compound & theory & remark & result \\
\hline
In0.3125Al0.6875As0.8125Sb0.1875/In0.1875Ga0.8125As0.8125P0.1875 on MgS0.5Se0.375Te0.125(001) & ML-HSE06 + SOC & this method failed a lab check & valence band offset ΔEv (positive if lower in In₀.₁₈₇₅Ga₀.₈₁₂₅As₀.₈₁₂₅P₀.₁₈₇₅) -0.08 eV \\
junction between GaSb and GaAsP (P content 43.75%), strained to GaAs (110) & ML-HSE06 + SOC & this method failed a lab check & valence band offset ΔEv (positive if lower in GaAs₀.₅₆₂₅P₀.₄₃₇₅) 1.31 eV \\
junction between InGaSb (In content 25%) and In₀.₆₈₇₅Ga₀.₃₁₂₅As₀.₃₁₂₅P₀.₆₈₇₅, strained to InP (110) & ML-HSE06 + SOC & this method failed a lab check & valence band offset ΔEv (positive if lower in In₀.₆₈₇₅Ga₀.₃₁₂₅As₀.₃₁₂₅P₀.₆₈₇₅) 1.22 eV \\
Ge/Al0.0625Ga0.9375As0.6875P0.125Sb0.1875 on GaAs(001) & ML-HSE06 + SOC & this method failed a lab check & valence band offset ΔEv (positive if lower in Al₀.₀₆₂₅Ga₀.₉₃₇₅As₀.₆₈₇₅P₀.₁₂₅Sb₀.₁₈₇₅) 0.37 eV \\
junction between CdMgSe (Cd content 12.5%) and Hg₀.₃₁₂₅Cd₀.₆₈₇₅S₀.₃₁₂₅Se₀.₆₈₇₅, strained to GaSb (001) & ML-HSE06 + SOC & this method failed a lab check & valence band offset ΔEv (positive if lower in Hg₀.₃₁₂₅Cd₀.₆₈₇₅S₀.₃₁₂₅Se₀.₆₈₇₅) -0.65 eV \\
GaAs0.9375P0.0625/Si on AlAs0.5P0.5(110) & ML-HSE06 + SOC & this method failed a lab check & valence band offset ΔEv (positive if lower in Si) 0.23 eV \\
junction between In₀.₁₈₇₅Al₀.₀₆₂₅Ga₀.₇₅As and AlGaSb (Al content 12.5%), strained to GaAs (001) & ML-HSE06 + SOC & this method failed a lab check & valence band offset ΔEv (positive if lower in Al₀.₁₂₅Ga₀.₈₇₅Sb) -1.05 eV \\
junction between MgS₀.₅₆₂₅Se₀.₁₈₇₅Te₀.₂₅ and AlAsSb (Sb content 62.5%), strained to MgS₀.₃₁₂₅Se₀.₆₈₇₅ (001) & ML-HSE06 + SOC & this method failed a lab check & valence band offset ΔEv (positive if lower in AlAs₀.₃₇₅Sb₀.₆₂₅) -1.65 eV \\
In0.1875Ga0.8125As0.25Sb0.75/In0.3125Al0.5Ga0.1875P on Zn0.375Cd0.625Se(001) & ML-HSE06 + SOC & this method failed a lab check & valence band offset ΔEv (positive if lower in In₀.₃₁₂₅Al₀.₅Ga₀.₁₈₇₅P) 1.14 eV \\
junction between In₀.₄₃₇₅Ga₀.₅₆₂₅As₀.₃₁₂₅Sb₀.₆₈₇₅ and GaSb, strained to AlAs₀.₇₅P₀.₂₅ (001) & ML-HSE06 + SOC & this method failed a lab check & valence band offset ΔEv (positive if lower in GaSb) -0.11 eV \\
junction between In₀.₆₂₅Ga₀.₃₇₅As₀.₅₆₂₅P₀.₄₃₇₅ and InAlAs (In content 50%), strained to InP (001) & ML-HSE06 + SOC & this method failed a lab check & valence band offset ΔEv (positive if lower in In₀.₅Al₀.₅As) 0.13 eV \\
junction between ZnCdSe (Zn content 37.5%) and In₀.₃₇₅Al₀.₆₂₅As₀.₆₈₇₅Sb₀.₃₁₂₅, strained to AlAs₀.₈₇₅Sb₀.₁₂₅ (001) & ML-HSE06 + SOC & this method failed a lab check & valence band offset ΔEv (positive if lower in In₀.₃₇₅Al₀.₆₂₅As₀.₆₈₇₅Sb₀.₃₁₂₅) -1.07 eV \\
junction between InGaAs (In content 81.25%) and InAsP (P content 93.75%), strained to InP (001) & ML-HSE06 + SOC & this method failed a lab check & valence band offset ΔEv (positive if lower in InAs₀.₀₆₂₅P₀.₉₃₇₅) 0.49 eV \\
junction between InAlP (In content 81.25%) and Sn, strained to GaAs (001) & ML-HSE06 + SOC & this method failed a lab check & valence band offset ΔEv (positive if lower in Sn) -1.06 eV \\
CdTe/Hg0.25Zn0.75S0.0625Se0.0625Te0.875 on Zn0.5625Cd0.4375Te(110) & ML-HSE06 + SOC & this method failed a lab check & valence band offset ΔEv (positive if lower in Hg₀.₂₅Zn₀.₇₅S₀.₀₆₂₅Se₀.₀₆₂₅Te₀.₈₇₅) 0.02 eV \\
In0.4375Al0.5625As0.25P0.75/In0.375Ga0.625As on GaAs(001) & ML-HSE06 + SOC & this method failed a lab check & valence band offset ΔEv (positive if lower in In₀.₃₇₅Ga₀.₆₂₅As) -0.77 eV \\
junction between In₀.₉₃₇₅Al₀.₀₆₂₅As₀.₃₇₅P₀.₆₂₅ and Hg₀.₂₅Cd₀.₇₅S₀.₈₁₂₅Te₀.₁₈₇₅, strained to In₀.₃₇₅Al₀.₆₂₅As (001) & ML-HSE06 + SOC & this method failed a lab check & valence band offset ΔEv (positive if lower in Hg₀.₂₅Cd₀.₇₅S₀.₈₁₂₅Te₀.₁₈₇₅) 0.39 eV \\
junction between MgSSe (Se content 93.75%) and InAlP (In content 75%), strained to InP (110) & ML-HSE06 + SOC & this method failed a lab check & valence band offset ΔEv (positive if lower in In₀.₇₅Al₀.₂₅P) -1.38 eV \\
junction between InGaN (In content 6.25%) and ZnO, strained to ZnO (101̄0) & ML-HSE06 + SOC & this method failed a lab check & valence band offset ΔEv (positive if lower in ZnO) 0.00 eV \\
junction between InGaP (In content 12.5%) and AlAsP (P content 81.25%), strained to GaSb (001) & ML-HSE06 + SOC & this method failed a lab check & valence band offset ΔEv (positive if lower in AlAs₀.₁₈₇₅P₀.₈₁₂₅) 0.43 eV \\
InP/ZnSe0.4375Te0.5625 on GaAs(001) & ML-HSE06 + SOC & this method failed a lab check & valence band offset ΔEv (positive if lower in ZnSe₀.₄₃₇₅Te₀.₅₆₂₅) -0.23 eV \\
junction between ZnSTe (Te content 56.25%) and InGaP (In content 50%), strained to InP (001) & ML-HSE06 + SOC & this method failed a lab check & valence band offset ΔEv (positive if lower in In₀.₅Ga₀.₅P) -0.05 eV \\
junction between Zn₀.₈₇₅Mg₀.₁₂₅S₀.₀₆₂₅Te₀.₉₃₇₅ and In₀.₃₁₂₅Al₀.₆₈₇₅As₀.₆₈₇₅Sb₀.₃₁₂₅, strained to GaSb (001) & ML-HSE06 + SOC & this method failed a lab check & valence band offset ΔEv (positive if lower in In₀.₃₁₂₅Al₀.₆₈₇₅As₀.₆₈₇₅Sb₀.₃₁₂₅) -0.30 eV \\
junction between AlAs₀.₆₂₅P₀.₁₈₇₅Sb₀.₁₈₇₅ and Al₀.₇₅Ga₀.₂₅As₀.₇₅Sb₀.₂₅, strained to InP (110) & ML-HSE06 + SOC & this method failed a lab check & valence band offset ΔEv (positive if lower in Al₀.₇₅Ga₀.₂₅As₀.₇₅Sb₀.₂₅) -0.19 eV \\